ML-DFT (r2SCAN) gives Cu3AuSe2 (space group R-3m) an estimated minimum direct band gap with spin-orbit coupling of 1.32 eV. ML-r2SCAN+rVV10 predicts that CsBiSe2 (space group R-3m) has an estimated minimum direct band gap with spin-orbit coupling of 1.10 eV. ML-r2SCAN+rVV10 predicts that CsBaScCl6 (space group P312) has an estimated minimum direct band gap with spin-orbit coupling of 4.56 eV. ML-hybrid DFT (HSE06) predicts that Rb2MoBr2Cl4 (space group C2/m) has an estimated minimum direct band gap with spin-orbit coupling of 1.69 eV.